A fitted model's guesses for known or invented materials (not simulated directly):

Formula; Symmetry; Functional; Remark; Result
Pb-terminated PbTiO3 (100) covered by Cr (110); -; ML-r2SCAN+rVV10; this method failed a lab check; work of separation W_sep 1.25 J/m^2
Zn3AlPSe3; Amm2; ML-DFT-r2SCAN; -; electronic part of the relative permittivity at the r²SCAN level 6.56
interface between Mg3Pb and amorphous ZrO2; -; ML-DFT-r2SCAN; a learned potential made the glass; rigid work of separation 1.81 J/m^2
(Ta,P)Ox-inserted amorphous SiO2/HfO2 (inserted cations: 50% Ta, 50% P); -; ML-DFT-r2SCAN; "a learned potential made the glass; this method failed a lab check; the HfO2 is largely crystalline"; Vth change -0.409 V